Surrogate-model predictions (not first-principles results)

TiTl–HfSiO4 interface by ML-r²SCAN (remark: a learned potential made the glass) -> unrelaxed work of separation 0.61 J/m²
La3Mg–ZrO2 interface by ML-r²SCAN (remark: a learned potential made the glass) -> unrelaxed work of separation 3.57 J/m²
largely disordered BeIr on amorphous Al2O3 by ML-r²SCAN (remark: a learned potential made the glass) -> unrelaxed work of separation 2.69 J/m²
crystalline HfPb–HfSiO4 interface, with 7 O/nm² at the interface by ML-r²SCAN (remark: a learned potential made the glass) -> unrelaxed work of separation 2.29 J/m²
crystalline Hf3MoC4–ZrO2 interface, with 4.5 O/nm² at the interface by ML-r²SCAN (remark: a learned potential made the glass) -> unrelaxed work of separation 4.08 J/m²
V3Tc–ZrO2 interface by ML-r²SCAN (remark: a learned potential made the glass) -> unrelaxed work of separation 3.49 J/m²
Ir3Ag on amorphous ZrO2 by ML-r²SCAN (remark: a learned potential made the glass) -> unrelaxed work of separation 1.18 J/m²
crystalline YTi–Al2O3 interface by ML-r²SCAN (remark: a learned potential made the glass) -> unrelaxed work of separation 4.24 J/m²
Cr3V–HfO2 interface by ML-r²SCAN (remark: a learned potential made the glass) -> unrelaxed work of separation 3.20 J/m²
crystalline ZrNbN2–Al2O3 interface by ML-r²SCAN (remark: a learned potential made the glass) -> unrelaxed work of separation 1.12 J/m²
crystalline W3Ti–HfSiO4 interface by ML-r²SCAN (remark: a learned potential made the glass) -> unrelaxed work of separation 2.32 J/m²
crystalline PtFe–HfO2 interface, with 2 O/nm² at the interface by ML-r²SCAN (remark: a learned potential made the glass) -> unrelaxed work of separation 2.24 J/m²
largely disordered Ca3Sc–ZrO2 interface by ML-r²SCAN (remark: a learned potential made the glass) -> unrelaxed work of separation 4.22 J/m²
Nb3Ta on amorphous HfO2 with 4.5 O/nm² between them by ML-r²SCAN (remark: a learned potential made the glass) -> unrelaxed work of separation 3.30 J/m²
largely disordered BeW–Al2O3 interface by ML-r²SCAN (remark: a learned potential made the glass) -> unrelaxed work of separation 2.85 J/m²
crystalline YZrN2–HfO2 interface, with 4.5 O/nm² at the interface by ML-r²SCAN (remark: a learned potential made the glass) -> unrelaxed work of separation 4.68 J/m²
Be3Ti on amorphous HfO2 with 2 O/nm² between them by ML-r²SCAN (remark: a learned potential made the glass) -> unrelaxed work of separation 3.63 J/m²
Mo3Si–Al2O3 interface, with 2 O/nm² at the interface by ML-r²SCAN (remark: a learned potential made the glass) -> unrelaxed work of separation 2.01 J/m²
W3Nb–ZrO2 interface by ML-r²SCAN (remark: a learned potential made the glass) -> unrelaxed work of separation 3.28 J/m²
largely disordered HfNi–ZrO2 interface by ML-r²SCAN (remark: a learned potential made the glass) -> unrelaxed work of separation 4.53 J/m²
FeTi–ZrO2 interface by ML-r²SCAN (remark: a learned potential made the glass) -> unrelaxed work of separation 3.87 J/m²
Ir3La–HfO2 interface by ML-r²SCAN (remark: a learned potential made the glass) -> unrelaxed work of separation 2.66 J/m²
Ga3Ti–HfO2 interface by ML-r²SCAN (remark: a learned potential made the glass) -> unrelaxed work of separation 1.18 J/m²
W3Zr–HfO2 interface, with 2 O/nm² at the interface by ML-r²SCAN (remark: a learned potential made the glass) -> unrelaxed work of separation 3.49 J/m²
Bi3Zr–Al2O3 interface by ML-r²SCAN (remark: a learned potential made the glass) -> unrelaxed work of separation 0.42 J/m²
Y3Mo–Al2O3 interface by ML-r²SCAN (remark: a learned potential made the glass) -> unrelaxed work of separation 3.57 J/m²
largely disordered HfNi–HfSiO4 interface, with 4.5 O/nm² at the interface by ML-r²SCAN (remark: a learned potential made the glass) -> unrelaxed work of separation 2.89 J/m²
largely disordered Al3Ru on amorphous HfSiO4 with 2 O/nm² between them by ML-r²SCAN (remark: a learned potential made the glass) -> unrelaxed work of separation 2.04 J/m²
Ga3Ba on amorphous HfO2 by ML-r²SCAN (remark: a learned potential made the glass) -> unrelaxed work of separation 1.65 J/m²
crystalline Hf3TaC4 on amorphous ZrO2 with 2 O/nm² between them by ML-r²SCAN (remark: a learned potential made the glass) -> unrelaxed work of separation 4.12 J/m²
Be3Ta–ZrO2 interface by ML-r²SCAN (remark: a learned potential made the glass) -> unrelaxed work of separation 3.48 J/m²
Fe3Sn–SiO2 interface by ML-r²SCAN (remark: a learned potential made the glass) -> unrelaxed work of separation 0.15 J/m²